Estimates, from a fitted model

Note that the room-temperature ML-estimated thermal conductivity k of triclinic SiH2CBr2 (No. 2) is 2.91 W/(m K). Note that the room-temperature ML-estimated Debye θ of Ir0.5336Ni0.0464Rh0.36Se2 is 260 K. Note that the room-temperature ML-estimated longitudinal sound velocity of CoNb4O8 is 6.7 km/sec. Note that the room-temperature ML-estimated band gap E_g of In1.6Cu0.07Se2.93 is 1.02 eV. Note that the room-temperature ML-estimated volume per atom of Y2CoAl4Ge2 is 18.4 Å³. Note that the room-temperature ML-estimated volume per atom of KAsH2O3 is 14.2 Å³. Note that the room-temperature ML-estimated high-frequency dielectric constant of Cs2Nd2TeH2O5 is 2.9. Note that the room-temperature ML-estimated elastic constant C12 of CaC3 is 25.5 GPa.